formula, space group, functional, specific heat at constant volume at 298 K [kJ/(kg K)]
Zr3HgC6O19, C2/c, ML-r²SCAN+rVV10, 0.507
hexagonal Ag1 Au1 Fe2 O4, P-6m2, ML-r²SCAN, 0.333
monoclinic Cu2 Gd2 O5, C2/m, ML-r²SCAN, 0.355
orthorhombic As2 Sr4 Te1, Cmcm, ML-r²SCAN, 0.272
rhombohedral Cu2 Mn1 Te2, R-3m, ML-r²SCAN, 0.278
tetragonal As1 In1 La1, P4/nmm, ML-r²SCAN+rVV10, 0.223
SrIn2O4, P21/m, ML-r²SCAN, 0.379
hexagonal K2 O3 Sn1, P63/mcm, ML-r²SCAN, 0.516
tetragonal C1 Ir1, P4/nmm, ML-r²SCAN, 0.179
CsReO4, I41/a, ML-r²SCAN, 0.300
monoclinic As1 N1 Sn1, P21, ML-r²SCAN+rVV10, 0.306
DySO3, Pbcm, ML-r²SCAN+U, 0.377